amorphous Si75Sc20Ti5 oxynitride with 32% N by ML-HSE06 (remark: a learned potential made the glass) => predicted Eg including tail states 3.7 eV
RbNdSiS4 [Pnma], Nd_Rb + Rb_Nd antisite pair, charge: 0 by ML-r2SCAN+rVV10 => total energy change on exchanging the positions of two nearby atoms 2.6 eV
C16H11MnN4O3 [P-1] by ML-HSE06 => predicted energy gap 3.3 eV
amorphous SiO2/HfO2 with an oxide layer of 75% Ta and 25% Rb by ML-r²SCAN (remark: a learned potential made the glass; this method failed a lab check; the HfO2 is largely crystalline) => threshold voltage shift ΔVth -0.81 V
orthorhombic SrSnO3 (101) on monoclinic Pb2O3 (100) by ML-r2SCAN+rVV10 (remark: this method failed a lab check) => interface separation energy 1.2 J/m^2
Ca2Y [I4/mmm], (103) facet by ML-r²SCAN => γ_surf 0.6 J/m^2
ScB2C2 [P4/mbm] by ML-r²SCAN => free-carrier plasma frequency 5.2 eV
calcium molybdenum oxide [C2/m], (110) facet, from the bulk band edges by ML-HSE06 => ionization potential (IP) 7.7 eV